| Compound | Theory | Remark | Young's modulus (Y) [GPa] |
|---|---|---|---|
| amorphous Cu76Ga24 oxide | ML-r2SCAN+rVV10 | a learned potential made the glass | 81 |
| amorphous Pb12S88 | ML-r2SCAN+rVV10 | a learned potential made the glass | 13 |
| amorphous Se-Si-Y (33 at.% Si and 17 at.% Y, balance Se) | ML-r2SCAN+rVV10 | a learned potential made the glass | 36 |
| amorphous B57Ta38Fe5 oxide | ML-r2SCAN+rVV10 | a learned potential made the glass | 62 |
| amorphous Sr-Cr (46 at.% Cr, balance Sr, density 2.189 g/cm³) | ML-r2SCAN+rVV10 | a learned potential made the glass | 29 |
| amorphous Sn79Mg11Ga10 oxide | ML-r2SCAN+rVV10 | a learned potential made the glass | 130 |
| amorphous Te-Ga (17 at.% Ga, balance Te) | ML-r2SCAN+rVV10 | a learned potential made the glass | 21 |
| amorphous Si72Ba17Zr11 oxynitride with 63% N | ML-r2SCAN+rVV10 | a learned potential made the glass | 121 |
| amorphous lithium tin germanium oxide (Sn/(Li+Sn+Ge) = 0.29, Ge/(Li+Sn+Ge) = 0.15) | ML-r2SCAN+rVV10 | a learned potential made the glass | 93 |
| amorphous Sn58Ga17Zr14Hf11 oxide | ML-r2SCAN+rVV10 | a learned potential made the glass | 132 |
| amorphous SiLaON (26.4 at.% Si, 14.2 at.% La, 29.7 at.% O and 29.7 at.% N) | ML-r2SCAN+rVV10 | a learned potential made the glass | 112 |
| amorphous Si:H (52 at.% H, density 1.882 g/cm³) | ML-r2SCAN+rVV10 | a learned potential made the glass | 54 |
| amorphous strontium germanium hafnium oxide (Ge/(Sr+Ge+Hf) = 0.27, Hf/(Sr+Ge+Hf) = 0.17) | ML-r2SCAN+rVV10 | a learned potential made the glass | 67 |
| amorphous Ti-La-N (34 at.% La and 26 at.% N, balance Ti, density 2.459 g/cm³) | ML-r2SCAN+rVV10 | a learned potential made the glass | 78 |
| amorphous Si-Zr-H-Hf (32 at.% Zr, 15 at.% H and 9 at.% Hf, balance Si, density 2.526 g/cm³) | ML-r2SCAN+rVV10 | a learned potential made the glass | 144 |
| amorphous boron zinc indium oxide (Zn/(B+Zn+In) = 0.38, In/(B+Zn+In) = 0.15) | ML-r2SCAN+rVV10 | a learned potential made the glass | 77 |